Crystal & Space group & Method & Result \\
\hline
Rh$_{2}$Ni$_{3}$O$_{6}$ & C2/m & ML-r2SCAN+U & maximum local magnetic moment 1.68 μ_B \\
AgMo$_{6}$C & I4mm & ML-DFT (r2SCAN) & ρλ 14.3 ×10⁻¹⁶ Ω m² \\
Zn$_{4}$Mn & I4/mmm & ML-DFT (r2SCAN) & slope of ln(magnetic moment) vs. ln(volume) 0.60 \\
Pd$_{9}$Ta$_{2}$Zr & P4/mmm & ML-DFT (r2SCAN) & absorptive part of the interband relative permittivity at 0.75 eV 24.0 \\
SrLaTe2F & P4/nmm & ML-r2SCAN+rVV10 shifted to the HSE06 gap & optical constant n at 589 nm 2.85 \\
SrSb$_{2}$O$_{6}$ (11$\bar{2}$0) covered by In (110) & - & ML-r2SCAN+rVV10 & interface dipole (ID) -0.82 eV \\
Pt$_{3}$RuZnMg$_{3}$ & C2/m & ML-DFT (r2SCAN) & plasma frequency along the direction where it is highest 4.52 eV \\
Ga$_{3}$PtY$_{3}$ & C2/m & ML-DFT (r2SCAN) & optical dielectric constant (imaginary part, 633 nm) 14.4 \\